Q: What does ML-r2SCAN with HSE06 band edges give for Ga$_2$AsSb(001) with a ZrZn overlayer (remark: this method failed a lab check)?
A: The Schottky barrier height for electrons is 0.05 eV.

Q: What does ML-r2SCAN with HSE06 band edges give for gallium nitride (000-1) with a ScIr overlayer (remark: this method failed a lab check)?
A: The Schottky barrier height for electrons is 0.90 eV.

Q: What does ML-r2SCAN with HSE06 band edges give for aluminum nitride (10-10) with a pentatantalum trisilicide overlayer (remark: this method failed a lab check)?
A: The Schottky barrier height for electrons is 2.50 eV.

Q: What does ML-r2SCAN with HSE06 band edges give for VPt3 on GaAs(110) (remark: this method failed a lab check)?
A: The Schottky barrier height for electrons is 0.61 eV.

Task: estimate the ML-r2SCAN with HSE06 band edges result for 6H-SiC(0001) with a Nb$_2$Se overlayer (remark: this method failed a lab check).
Answer: Schottky barrier height for electrons 0.55 eV

Q: What does ML-r2SCAN with HSE06 band edges give for Ti2Ga on O-terminated diamond(111) (remark: this method failed a lab check)?
A: The Schottky barrier height for electrons is 3.06 eV.

Q: What does ML-r2SCAN with HSE06 band edges give for NbCrN on Ga2AsP(110) (remark: this method failed a lab check)?
A: The Schottky barrier height for electrons is 0.96 eV.

Q: What does ML-r2SCAN with HSE06 band edges give for indium arsenide (110) with a ZrPt$_3$ overlayer (remark: this method failed a lab check)?
A: The Schottky barrier height for electrons is -0.42 eV.

Task: estimate the ML-r2SCAN with HSE06 band edges result for diamond(110) with a Sc$_5$Si$_3$ overlayer (remark: this method failed a lab check).
Answer: Schottky barrier height for electrons 4.27 eV

Q: What does ML-r2SCAN with HSE06 band edges give for gallium nitride (0001) with a ScGa overlayer (remark: this method failed a lab check)?
A: The Schottky barrier height for electrons is 0.61 eV.

Q: What does ML-r2SCAN with HSE06 band edges give for silicon(001) with a Sc$_2$Pt overlayer, with interfacial B (remark: this method failed a lab check)?
A: The Schottky barrier height for electrons is 0.18 eV.

Task: estimate the ML-r2SCAN with HSE06 band edges result for ZrRuSi on ZnO(10-10) (remark: this method failed a lab check).
Answer: Schottky barrier height for electrons -0.17 eV

Task: estimate the ML-r2SCAN with HSE06 band edges result for Hf3Rh5 on 6H-SiC(0001) (remark: this method failed a lab check).
Answer: Schottky barrier height for electrons 1.18 eV

Task: estimate the ML-r2SCAN with HSE06 band edges result for Cd$_2$SeTe(001) with a Pt$_3$Pb overlayer (remark: this method failed a lab check).
Answer: Schottky barrier height for electrons 0.11 eV

Task: estimate the ML-r2SCAN with HSE06 band edges result for 6H-SiC(0001) with a potassium overlayer (remark: this method failed a lab check).
Answer: Schottky barrier height for electrons 0.68 eV

Q: What does ML-r2SCAN with HSE06 band edges give for β-Ga$_2$O$_3$(-201) with a RhSn overlayer (remark: this method failed a lab check)?
A: The Schottky barrier height for electrons is 0.71 eV.

Task: estimate the ML-r2SCAN with HSE06 band edges result for 3C-SiC(001) with a niobium-germanium overlayer (remark: this method failed a lab check).
Answer: Schottky barrier height for electrons 0.41 eV

Task: estimate the ML-r2SCAN with HSE06 band edges result for indium arsenide (001) with a NiZn overlayer (remark: this method failed a lab check).
Answer: Schottky barrier height for electrons -0.39 eV

Q: What does ML-r2SCAN with HSE06 band edges give for 3C-SiC(001) with a Ni$_2$Ga$_3$ overlayer (remark: this method failed a lab check)?
A: The Schottky barrier height for electrons is 0.68 eV.

Task: estimate the ML-r2SCAN with HSE06 band edges result for Ga$_2$AsSb(110) with a Zr$_3$Ga$_2$ overlayer (remark: this method failed a lab check).
Answer: Schottky barrier height for electrons 0.04 eV

Task: estimate the ML-r2SCAN with HSE06 band edges result for Ga$_2$AsP(110) with a TaCr$_2$ overlayer (remark: this method failed a lab check).
Answer: Schottky barrier height for electrons 0.94 eV

Q: What does ML-r2SCAN with HSE06 band edges give for HfNi2Ga on BAs(001) (remark: this method failed a lab check)?
A: The Schottky barrier height for electrons is 1.32 eV.

Q: What does ML-r2SCAN with HSE06 band edges give for Ga$_2$AsSb(001) with a ZrGa overlayer (remark: this method failed a lab check)?
A: The Schottky barrier height for electrons is 0.08 eV.

Q: What does ML-r2SCAN with HSE06 band edges give for zinc oxide (10-10) with a TiCr$_2$ overlayer (remark: this method failed a lab check)?
A: The Schottky barrier height for electrons is -0.13 eV.